Estimates for ideal, clean interfaces

With surrogate r2SCAN+rVV10, we obtain for Ti2InN(0001) [P63/mmc] covered by CaAg(010) [Cmcm] a work per unit area to separate the interface into two free surfaces of 2.13 J/m2.
Calculations on R-3m Y2C(0001) on F-43m GaSb(110) with surrogate r2SCAN+rVV10 (remark: this method failed a lab check: work of separation) yield a work per unit area to separate the interface into two free surfaces of 2.07 J/m2.
Calculations on BaSrTi2O6(100) [I4mm] [perovskite (110)] covered by In(101) [I4/mmm] with surrogate r2SCAN+rVV10 (remark: this method failed a lab check: work of separation) yield a work per unit area to separate the interface into two free surfaces of 0.76 J/m2.
Calculations on Fm-3m Rb2O(111) on P63mc AlN(11-20) with surrogate r2SCAN+rVV10 yield a work per unit area to separate the interface into two free surfaces of 0.4 J/m2.
Calculations on Ta4N5(100) [I4/m] covered by TaRu(110) [P4/mmm] with surrogate r2SCAN+rVV10 yield a work per unit area to separate the interface into two free surfaces of 4.1 J/m2.
Calculations on HfO2(100) [P42/nmc] covered by TiSi2(021) [Cmcm] with surrogate r2SCAN+rVV10 (remark: this method failed a lab check: work of separation) yield a work per unit area to separate the interface into two free surfaces of 0.98 J/m2.
With surrogate r2SCAN+rVV10, we obtain for Pmmn TaNi3(001) on P2/c YTaO4(001) (remark: this method failed a lab check: work of separation) a work per unit area to separate the interface into two free surfaces of 1.36 J/m2.
Calculations on TiSi2(001) [Cmcm] covered by Tl(10-10) [P63/mmc] with surrogate r2SCAN+rVV10 yield a work per unit area to separate the interface into two free surfaces of 1.06 J/m2.
Calculations on NbGa3(112) [I4/mmm] covered by NbAs(001) [I41md] with surrogate r2SCAN+rVV10 yield a work per unit area to separate the interface into two free surfaces of 3.85 J/m2.
With surrogate r2SCAN+rVV10, we obtain for Ni3C(11-23) [R-3c] covered by Ru2Si(100) [Pnma] a work per unit area to separate the interface into two free surfaces of 4.46 J/m2.
With surrogate r2SCAN+rVV10, we obtain for I4/mmm Pa(101) on P6/mmm TaB2(10-11) a work per unit area to separate the interface into two free surfaces of 3.94 J/m2.
Calculations on BaSe(100) [Fm-3m] covered by NiMnSb(100) [F-43m] with surrogate r2SCAN+rVV10 (remark: this method failed a lab check: work of separation) yield a work per unit area to separate the interface into two free surfaces of 1.04 J/m2.
With surrogate r2SCAN+rVV10, we obtain for MoP(10-10) [P-6m2] covered by Mo3Al2C(100) [P4132] a work per unit area to separate the interface into two free surfaces of 3.49 J/m2.
With surrogate r2SCAN+rVV10, we obtain for NbRh3(110) [Pm-3m] covered by NbGe2(10-10) [P6222] a work per unit area to separate the interface into two free surfaces of 4.67 J/m2.
Calculations on Pna21 BiInO3(110) on Pnma Sr2Sn(001) with surrogate r2SCAN+rVV10 yield a work per unit area to separate the interface into two free surfaces of 1.71 J/m2.
With surrogate r2SCAN+rVV10, we obtain for Fm-3m PbS(100) on F-43m VFeSb(100) a work per unit area to separate the interface into two free surfaces of 1.88 J/m2.
Calculations on Pbca HfO2(001) on C2/c LuNbO4(110) with surrogate r2SCAN+rVV10 yield a work per unit area to separate the interface into two free surfaces of 1.44 J/m2.
With surrogate r2SCAN+rVV10, we obtain for Ca(111) on C(111) (diamond structure) (remark: this method failed its lab check) a reversible work per unit area to separate the interface into two free surfaces of 1.62 J/m2.
With surrogate r2SCAN+rVV10, we obtain for YMg(110) [Pm-3m] covered by Ti(10-10) [P63/mmc] a work per unit area to separate the interface into two free surfaces of 2.71 J/m2.
Calculations on V5Si3(110) [I4/mcm] covered by LaCuO3(11-20) [R-3c] with surrogate r2SCAN+rVV10 yield a work per unit area to separate the interface into two free surfaces of 4.81 J/m2.
With surrogate r2SCAN+rVV10, we obtain for Pb(001) in contact with CoSi2(110) (fluorite type) (remark: this method has passed no lab check, and failed one on pairs that react) a reversible work per unit area to separate the interface into two free surfaces of 1.46 J/m2.
With surrogate r2SCAN+rVV10, we obtain for Co(0001) in contact with MgCO3(10−14) (calcite type) (remark: this method failed a lab check: a work of adhesion's change between two substrates) a reversible work per unit area to separate the interface into two free surfaces of 0.52 J/m2.
Calculations on MgAl2C2(10-11) [P-3m1] covered by Bi2Te3(0001) [R-3m] with surrogate r2SCAN+rVV10 yield a work per unit area to separate the interface into two free surfaces of 0.54 J/m2.
Calculations on I-4 ZnGa2Te4(001) on F-43m InP(110) with surrogate r2SCAN+rVV10 yield a work per unit area to separate the interface into two free surfaces of 0.78 J/m2.
Calculations on La2O2Te(103) [I4/mmm] covered by NiGe(101) [Pnma] with surrogate r2SCAN+rVV10 (remark: this method failed a lab check: work of separation) yield a work per unit area to separate the interface into two free surfaces of 1.1 J/m2.
Calculations on CsAgO(110) [I4/m] covered by CaMg2N2(0001) [P-3m1] with surrogate r2SCAN+rVV10 yield a work per unit area to separate the interface into two free surfaces of 0.53 J/m2.
With surrogate r2SCAN+rVV10, we obtain for TiC(100) [Fm-3m] covered by Ti8C5(01-12) [R-3m] a work per unit area to separate the interface into two free surfaces of 4.48 J/m2.
With surrogate r2SCAN+rVV10, we obtain for R-3c Ni3C(10-14) on P42/mnm Ti2N(111) a work per unit area to separate the interface into two free surfaces of 4.49 J/m2.
With surrogate r2SCAN+rVV10, we obtain for TmOI(001) [P4/nmm] covered by Nb3Au(100) [Pm-3n] (remark: this method failed a lab check: work of separation) a work per unit area to separate the interface into two free surfaces of 1.04 J/m2.
With surrogate r2SCAN+rVV10, we obtain for Fm-3m LiH(100) on P4/nmm BiOF(001) a work per unit area to separate the interface into two free surfaces of 0.57 J/m2.
With surrogate r2SCAN+rVV10, we obtain for KTbS2(10-14) [R-3m] covered by Pb(111) [Fm-3m] (remark: this method failed a lab check: work of separation) a work per unit area to separate the interface into two free surfaces of 0.49 J/m2.
With surrogate r2SCAN+rVV10, we obtain for AlInN2(100) [Pmc21] [wurtzite (11-20)] covered by AlNbO4(001) [C2/m] a work per unit area to separate the interface into two free surfaces of 1.15 J/m2.